ML estimates for possibly hypothetical materials (not calculations)

## SiO2/HfO2 (amorphous, oxide dipole layer with Te/Na = 75/25)
ML-r2SCAN meta-GGA results
remark: a learned potential made the glass; this method failed a lab check; the HfO2 is largely crystalline
Vth change: -1.099 V

## SiO2/HfO2 (amorphous, oxide dipole layer with Ga/Lu = 50/50)
ML-r2SCAN meta-GGA results
remark: a learned potential made the glass; this method failed a lab check; the HfO2 is largely crystalline
Vth change: -0.078 V

## SiO2/HfO2 (amorphous, oxide dipole layer with W/Ge = 75/25)
ML-r2SCAN meta-GGA results
remark: a learned potential made the glass; this method failed a lab check; the HfO2 is largely crystalline
Vth change: -0.193 V

## SiO2/HfO2 (amorphous, oxide dipole layer with Tl/Ce = 75/25)
ML-r2SCAN meta-GGA results
remark: a learned potential made the glass; this method failed a lab check; the HfO2 is largely crystalline
Vth change: -0.858 V

## SiO2/HfO2 (amorphous, oxide dipole layer with Pr/Li = 75/25)
ML-r2SCAN meta-GGA results
remark: a learned potential made the glass; this method failed a lab check; the HfO2 is largely crystalline
Vth change: -0.718 V

## SiO2/HfO2 (amorphous, oxide dipole layer with P/Th = 50/50)
ML-r2SCAN meta-GGA results
remark: a learned potential made the glass; this method failed a lab check; the HfO2 is largely crystalline
Vth change: -0.425 V

## amorphous SiO2/HfO2 with a dipole layer of Te oxide
ML-r2SCAN meta-GGA results
remark: a learned potential made the glass; this method failed a lab check; the HfO2 is largely crystalline
Vth change: -0.913 V

## SiO2/HfO2 (amorphous, oxide dipole layer with Ti/La = 75/25)
ML-r2SCAN meta-GGA results
remark: a learned potential made the glass; this method failed a lab check; the HfO2 is largely crystalline
Vth change: -0.219 V

## SiO2/HfO2 (amorphous, oxide dipole layer with La/Ti = 50/50)
ML-r2SCAN meta-GGA results
remark: a learned potential made the glass; this method failed a lab check; the HfO2 is largely crystalline
Vth change: -0.355 V

## amorphous SiO2/HfO2 with an oxide layer of 75% Y and 25% Th
ML-r2SCAN meta-GGA results
remark: a learned potential made the glass; this method failed a lab check; the HfO2 is largely crystalline
Vth change: -0.380 V

## SiO2/HfO2 (amorphous, oxide dipole layer with La/Cs = 75/25)
ML-r2SCAN meta-GGA results
remark: a learned potential made the glass; this method failed a lab check; the HfO2 is largely crystalline
Vth change: -0.960 V

## SiO2/HfO2 (amorphous, oxide dipole layer with Ba/Ga = 50/50)
ML-r2SCAN meta-GGA results
remark: a learned potential made the glass; this method failed a lab check; the HfO2 is largely crystalline
Vth change: -0.747 V

## SiO2/HfO2 (amorphous, oxide dipole layer with Dy/V = 50/50)
ML-r2SCAN meta-GGA results
remark: a learned potential made the glass; this method failed a lab check; the HfO2 is largely crystalline
Vth change: -0.222 V

## SiO2/HfO2 (amorphous, oxide dipole layer with Cs/Gd = 75/25)
ML-r2SCAN meta-GGA results
remark: a learned potential made the glass; this method failed a lab check; the HfO2 is largely crystalline
Vth change: -1.772 V

## SiO2/HfO2 (amorphous, oxide dipole layer with La/Sr = 75/25)
ML-r2SCAN meta-GGA results
remark: a learned potential made the glass; this method failed a lab check; the HfO2 is largely crystalline
Vth change: -0.815 V

## SiO2/HfO2 (amorphous, oxide dipole layer with Ag/P = 75/25)
ML-r2SCAN meta-GGA results
remark: a learned potential made the glass; this method failed a lab check; the HfO2 is largely crystalline
Vth change: -0.903 V

## SiO2/HfO2 (amorphous, oxide dipole layer with Y/Te = 75/25)
ML-r2SCAN meta-GGA results
remark: a learned potential made the glass; this method failed a lab check; the HfO2 is largely crystalline
Vth change: -0.432 V

## SiO2/HfO2 (amorphous, oxide dipole layer with Ti/Mg = 75/25)
ML-r2SCAN meta-GGA results
remark: a learned potential made the glass; this method failed a lab check; the HfO2 is largely crystalline
Vth change: -0.132 V

## a-SiO2/a-HfO2 (oxide layer: 50% Nb + 50% Sr, 10.9×10¹⁴ cations/cm²)
ML-r2SCAN meta-GGA results
remark: a learned potential made the glass; this method failed a lab check; the HfO2 is largely crystalline
Vth change: -0.678 V

## SiO2/HfO2 (amorphous, oxide dipole layer with Cs/Sc = 50/50)
ML-r2SCAN meta-GGA results
remark: a learned potential made the glass; this method failed a lab check; the HfO2 is largely crystalline
Vth change: -1.089 V

## amorphous SiO2/HfO2 with an oxide layer of Mo, at 3.6×10¹⁴ cations/cm²
ML-r2SCAN meta-GGA results
remark: a learned potential made the glass; this method failed a lab check; the HfO2 is largely crystalline
Vth change: -0.245 V

## a-SiO2/a-HfO2 (oxide layer: 50% Ta + 50% W, 10.9×10¹⁴ cations/cm²)
ML-r2SCAN meta-GGA results
remark: a learned potential made the glass; this method failed a lab check; the HfO2 is largely crystalline
Vth change: -0.231 V

## a-SiO2/a-HfO2 (oxide layer: 50% Ge + 50% Rb, 10.9×10¹⁴ cations/cm²)
ML-r2SCAN meta-GGA results
remark: a learned potential made the glass; this method failed a lab check; the HfO2 is largely crystalline
Vth change: -1.088 V

## amorphous SiO2/HfO2 with an oxide layer of 50% Mg and 50% Ho, at 10.9×10¹⁴ cations/cm²
ML-r2SCAN meta-GGA results
remark: a learned potential made the glass; this method failed a lab check; the HfO2 is largely crystalline
Vth change: -0.335 V

## amorphous SiO2/HfO2 with an oxide layer of 50% Pm and 50% Te
ML-r2SCAN meta-GGA results
remark: a learned potential made the glass; this method failed a lab check; the HfO2 is largely crystalline
Vth change: -0.561 V

## SiO2/HfO2 (amorphous, oxide dipole layer with U/W = 75/25)
ML-r2SCAN meta-GGA results
remark: a learned potential made the glass; this method failed a lab check; the HfO2 is largely crystalline
Vth change: -0.257 V

## SiO2/HfO2 (amorphous, oxide dipole layer with Lu/Ti = 50/50)
ML-r2SCAN meta-GGA results
remark: a learned potential made the glass; this method failed a lab check; the HfO2 is largely crystalline
Vth change: -0.091 V

## amorphous SiO2/HfO2 with an oxide layer of 75% Ta and 25% Cs
ML-r2SCAN meta-GGA results
remark: a learned potential made the glass; this method failed a lab check; the HfO2 is largely crystalline
Vth change: -0.804 V

## SiO2/HfO2 (amorphous, oxide dipole layer with B/Ba = 75/25)
ML-r2SCAN meta-GGA results
remark: a learned potential made the glass; this method failed a lab check; the HfO2 is largely crystalline
Vth change: -0.684 V

## amorphous SiO2/HfO2 with an oxide layer of 75% Ac and 25% Mo
ML-r2SCAN meta-GGA results
remark: a learned potential made the glass; this method failed a lab check; the HfO2 is largely crystalline
Vth change: -0.528 V

## amorphous SiO2/HfO2 with an oxide layer of 50% Nb and 50% Tl
ML-r2SCAN meta-GGA results
remark: a learned potential made the glass; this method failed a lab check; the HfO2 is largely crystalline
Vth change: -0.640 V

## SiO2/HfO2 (amorphous, oxide dipole layer with Al/In = 50/50)
ML-r2SCAN meta-GGA results
remark: a learned potential made the glass; this method failed a lab check; the HfO2 is largely crystalline
Vth change: -0.015 V